Values estimated by a neural network for real and hypothetical materials

Task: estimate the ML-r2SCAN with HSE06 band edges result for Al on N's site in AlN [F-43m] (remark: further charges may be stable).
Answer: (+/0) charge transition level above the VBM 3.65 eV

Q: What does ML-HSE06 hybrid DFT give for C on As's site in Ge2SiAs3 [C2/m] (remark: further charges may be stable)?
A: The (+/0) charge transition level above the VBM is 0.01 eV.

Q: What does ML-HSE06 hybrid DFT give for Br vacancy in Al3O4Br [Cmcm] (remark: further charges may be stable)?
A: The (+/0) charge transition level above the VBM is 4.51 eV.

Task: estimate the ML-r2SCAN with HSE06 band edges result for a C dopant on an O site (C_O) in LiTi2V3O12 [Cmcm, No. 63] (remark: further charges may be stable).
Answer: (+/0) charge transition level above the VBM 3.09 eV

Q: What does ML-HSE06 hybrid DFT give for a Ta antisite on the C site (Ta_C) in TaCN3 [P63/m, No. 176] (remark: further charges may be stable)?
A: The (+/0) charge transition level above the VBM is 1.88 eV.

Q: What does ML-r2SCAN with HSE06 band edges give for O vacancy in Zr2ON2 [I4/mmm] (remark: further charges may be stable)?
A: The (+/0) charge transition level above the VBM is 1.74 eV.

Task: estimate the ML-r2SCAN with HSE06 band edges result for the O vacancy (V_O) in NdInO3 [P63cm, No. 185] (remark: further charges may be stable; 4f levels left out).
Answer: (+/0) charge transition level above the VBM 2.87 eV

Q: What does ML-r2SCAN with HSE06 band edges give for a Sn dopant on an In site (Sn_In) in Zn3InGaO6 [R3m, No. 160] (remark: further charges may be stable)?
A: The (+/0) charge transition level above the VBM is 2.79 eV.

Q: What does ML-r2SCAN+rVV10 with HSE06 band edges give for interstitial Zn (Zn_i) in ZnBe4Te5 [C2, No. 5] (remark: further charges may be stable)?
A: The (+/0) charge transition level above the VBM is 1.42 eV.

Q: What does ML-r2SCAN with HSE06 band edges give for Pr on Ba's site in BaMg5As4 [P-3m1] (remark: further charges may be stable; 4f levels left out)?
A: The (+/0) charge transition level above the VBM is 1.36 eV.

Q: What does ML-r2SCAN with HSE06 band edges give for a F dopant on an O site (F_O) in NaC2O2 [C2/m, No. 12] (remark: further charges may be stable)?
A: The (+/0) charge transition level above the VBM is 1.72 eV.

Q: What does ML-DD-RSH-CAM give for a Nd antisite on the S site (Nd_S) in Nd3PS3 [R3c, No. 161] (remark: further charges may be stable; 4f levels left out)?
A: The (+/0) charge transition level above the VBM is 1.41 eV.

Q: What does ML-r2SCAN+rVV10 with HSE06 band edges give for interstitial H in Nb2SiTe4 [P21/c] (remark: further charges may be stable)?
A: The (+/0) charge transition level above the VBM is 0.14 eV.

Task: estimate the ML-HSE06 hybrid DFT result for a Si dopant on a B site (Si_B) in Ga3BN4 [Pm, No. 6] (remark: further charges may be stable).
Answer: (+/0) charge transition level above the VBM 3.53 eV

Q: What does ML-r2SCAN+rVV10 with HSE06 band edges give for a K dopant on a Sr site (K_Sr) in Sr3InSe4Br [I4/mcm, No. 140] (remark: further charges may be stable)?
A: The (+/0) charge transition level above the VBM is 0.54 eV.

Task: estimate the ML-r2SCAN with HSE06 band edges result for a C dopant on an O site (C_O) in columbite-type ZnV2O6 (remark: further charges may be stable).
Answer: (+/0) charge transition level above the VBM 2.69 eV

Task: estimate the ML-r2SCAN with HSE06 band edges result for P on O's site in Dy2PdGeO6 [Imma] (remark: further charges may be stable; 4f levels left out).
Answer: (+/0) charge transition level above the VBM 1.17 eV

Task: estimate the ML-HSE06 hybrid DFT result for a La dopant on a Ni site (La_Ni) in NdNiSb [F-43m, No. 216] (remark: further charges may be stable; 4f levels left out).
Answer: (+/0) charge transition level above the VBM 0.47 eV

Q: What does ML-r2SCAN with HSE06 band edges give for the Cl vacancy (V_Cl) in BaCuSCl [P4/nmm, No. 129] (remark: further charges may be stable)?
A: The (+/0) charge transition level above the VBM is 1.95 eV.

Q: What does ML-r2SCAN with HSE06 band edges give for the S vacancy (V_S) in olivine-type Ca2GeS4 (remark: further charges may be stable)?
A: The (+/0) charge transition level above the VBM is 1.32 eV.

Q: What does ML-r2SCAN+rVV10 with HSE06 band edges give for a Pb dopant on a Tl site (Pb_Tl) in KEr2TlSe4 [Pm, No. 6] (remark: further charges may be stable; 4f levels left out)?
A: The (+/0) charge transition level above the VBM is 1.86 eV.

Task: estimate the ML-HSE06 hybrid DFT result for a Co dopant on a Mg site (Co_Mg) in Mg12Be3Te10S5 [P-4b2, No. 117] (remark: further charges may be stable).
Answer: (+/0) charge transition level above the VBM 0.01 eV

Task: estimate the ML-HSE06 hybrid DFT result for a Sm dopant on a Cd site (Sm_Cd) in Ag2CdGeTe3Se [Cm, No. 8] (remark: further charges may be stable; 4f levels left out).
Answer: (+/0) charge transition level above the VBM 0.65 eV